| Formula | Symmetry | Theory | Bulk modulus [GPa] |
|---|---|---|---|
| Mn$_{3}$Ga intermetallic | I4/mmm | ML-r²SCAN | 89 |
| tantalum ruthenium silicide Ta$_{2}$Ru$_{3}$Si$_{2}$ | R3m | ML-r²SCAN | 245 |
| calcium vanadium nickel phosphide CaVNiP$_{2}$ | I$\bar{4}$m2 | ML-r²SCAN | 82 |
| Cu$_{5}$Zn$_{3}$ intermetallic | I4/m | ML-r²SCAN | 143 |
| Mn$_{2}$P$_{6}$Cu | P4$_{2}$/mnm | ML-r²SCAN | 125 |
| bismuth oxide BiO$_{2}$ | P4$_{2}$/mnm | ML-r2SCAN+rVV10 | 142 |
| WNiPt intermetallic | Ama2 | ML-r²SCAN | 298 |
| YPtNiAl$_{2}$ intermetallic | I4mm | ML-r²SCAN | 126 |
| KCa2Ni2Ru4Ge2P4 | I4/mmm | ML-r²SCAN | 79 |
| Zr$_{3}$As$_{2}$P | P$\bar{3}$m1 | ML-r²SCAN | 130 |
| SrP$_{4}$O$_{11}$ | P$\bar{1}$ | ML-r2SCAN+U | 38 |
| AlGa$_{3}$Ge$_{4}$Pd$_{16}$ | Cm | ML-r²SCAN | 156 |
| Sr$_{2}$Ag$_{3}$GeAl$_{4}$ | P$\bar{4}$m2 | ML-r²SCAN | 65 |
| La5Ga2Bi2 | Cmce | ML-r²SCAN | 47 |
| Sr$_{6}$Ga$_{3}$B$_{2}$CS$_{15}$ | Pnma | ML-r2SCAN+rVV10 | 44 |
| strontium magnesium copper arsenide Sr$_{3}$Mg$_{2}$Cu$_{4}$As$_{6}$ | P4mm | ML-r²SCAN | 63 |